ML estimates for materials that may not exist (not calculations):

Within ML-HSE06, an O interstitial (O(i)) in orthorhombic GeO8Sn3 (No. 71) (remark: further charges may be stable) is found to have a (0/+1) charge transition level above the VBM of 0.73 eV.
Within ML-r2SCAN, monoclinic CuLa2NSi (11-1) (No. 11) is found to have a surface energy of 0.92 J/m².
tetragonal Nb3Te2 (001) (No. 139) was studied in ML-r2SCAN+rVV10, where its work function φ equals 3.89 eV.
P63cm YInO3(10-10) on Fm-3m LaP(100) was studied in ML-r2SCAN+rVV10 with HSE06 band edges, where its hole barrier from YInO3 into LaP equals -3.02 eV.
tetragonal Cd2CuGaTe4 (No. 121) was studied in ML-r2SCAN+rVV10, where its estimated E_gap equals 0.79 eV.
Within ML-r2SCAN, rhombohedral GaIr2Sc24Se2Sn4 (No. 148) is found to have a shear modulus μ of 37.3 GPa.
Within ML-HSE06 with spin–orbit coupling, an In0.25Al0.75As0.1875P0.8125/ZnSe0.8125S0.1875 heterostructure (substrate: ZnSe(110)) (remark: this method failed a lab check) is found to have a hole barrier from In0.25Al0.75As0.1875P0.8125 into ZnS0.1875Se0.8125 of 0.37 eV.
Within ML-r2SCAN, CaLaGdO4 (C2/c) is found to have a high-frequency dielectric constant of 3.98.
Mg3CuAl3Si2 (P-62m) was studied in ML-r2SCAN, where its formation energy per atom equals -0.13 eV atom⁻¹.
Within ML-r2SCAN+rVV10, amorphous 63.4In2O3–15.2Al2O3–21.4ZnO (mol%) (remark: a learned potential made the glass) is found to have a modulus of elasticity of 110 GPa.
Within ML-r2SCAN, tetragonal SbTaTi (No. 139) is found to have a formation energy per atom of -0.38 eV atom⁻¹.
triclinic AsCa3InLaSb3 (No. 2) was studied in ML-HSE06, where its high-frequency dielectric constant equals 11.1.
Within ML-r2SCAN+rVV10 with HSE06 band edges, As at the Ge position (As(Ge)) in monoclinic GeSe2 (No. 14) (remark: further charges may be stable) is found to have an acceptor ionization energy (−1/0) of 1.53 eV.
Within ML-HSE06 with spin–orbit coupling, a Ge0.375Si0.625/Ge0.34375Si0.65625 heterostructure (substrate: Si0.8125Ge0.1875(001)) (remark: this method failed a lab check) is found to have an electron barrier from Si0.625Ge0.375 into Si0.65625Ge0.34375 of -0.01 eV.
rhombohedral GaMg2SbTe2 (11-20) (No. 160) was studied in ML-r2SCAN+rVV10, where its ionization energy equals 5.22 eV.
Within ML-r2SCAN, CsIn3O5 (Pnma) is found to have an estimated E_gap of 2.17 eV.
Within ML-r2SCAN+rVV10 with HSE06 band edges, Y at the Ba position (Y(Ba)) in orthorhombic BaSc2Te4 (No. 62) (growth conditions giving the lowest defect formation energy) (remark: further charges may be stable) is found to have a formation energy for E_F in the middle of the band gap of 0.27 eV.
Within ML-r2SCAN with HSE06 band edges, IrSi deposited on c-BN(110) (remark: this method failed a lab check) is found to have a Schottky barrier to the conduction band of 3.02 eV.
AgBiIn4S8 (R3m) was studied in ML-r2SCAN (remark: without LO-TO splitting), where its maximum zone-center phonon frequency (no LO-TO splitting) equals 344 cm⁻¹.
Within ML-r2SCAN, trigonal Ga2Ge2Y (No. 164) is found to have a resistivity ρ at 300 K of 25.8 μΩ·cm.
monolayer InSe on Sb(01-12) was studied in ML-r2SCAN+rVV10 with HSE06 band edges (remark: this method failed a lab check), where its Schottky barrier to the conduction band equals 0.28 eV.
Within ML-r2SCAN+rVV10, amorphous 74SnO2–8.3In2O3–15.5HfO2–2.2Ga2O3 (mol%) (remark: a learned potential made the glass) is found to have a gravimetric density of 7.00 g/cc.
Within ML-r2SCAN+U+rVV10, tetragonal Br22In3MnMo2Na9 (No. 81) is found to have an estimated E_gap of 1.89 eV.
Ca(001) in contact with Sr-terminated SrZrO3(010) was studied in ML-r2SCAN+rVV10 (remark: this method failed a lab check), where its work of separation W_sep equals 0.97 J/m².
Within ML-r2SCAN+rVV10 with HSE06 band edges, WC(10-10) on top of cubic ZnS(110) (remark: this method failed a lab check) is found to have a Schottky barrier to the conduction band of 1.19 eV.
Cd6OS5 (P-4m2) was studied in ML-r2SCAN+U, where its B_0 equals 67 GPa.
monoclinic B22Cl2H27NPb (No. 5) was studied in ML-r2SCAN+rVV10, where its electron band mass equals 2.8 m_0.
Within ML-r2SCAN+rVV10, amorphous 71.7SiO2–15.6Ta2O5–12.7TiO2 (mol%) (remark: a learned potential made the glass) is found to have a modulus of elasticity of 69 GPa.
Within ML-HSE06 with spin-orbit coupling where it matters, averaged at 300 K, over all directions, orthorhombic Cd2GaLiS4 (No. 31) is found to have an average hole effective mass (HSE06) of 1.15 m_0.
A dilute Sb solute in Ta (Im-3m) was studied in ML-r2SCAN, where its ΔH_sol (elemental solute reference) equals -0.46 eV.
Within ML-r2SCAN+rVV10, amorphous Zn81N15W4 oxide (remark: a learned potential made the glass) is found to have an E_form of -1.63 eV atom⁻¹.
Within ML-r2SCAN with HSE06 band edges, antisite N on the Sc sublattice (N(Sc)) in cubic InN4Sc3 (No. 215) (remark: further charges may be stable) is found to have an acceptor ionization energy (−1/0) of 2.20 eV.